Estimated by a model fitted to DFT

formula & case & theory & binding energy (positive if they attract) (Ga_C(-1) + Fe_i(0) → Ga_C–Fe_i(-1)) [eV] \\
\hline
4H-SiC & Ga–Fe defect pair (Ga$_{C}$–Fe$_{i}$) & estimated HSE06 hybrid DFT & 0.32 \\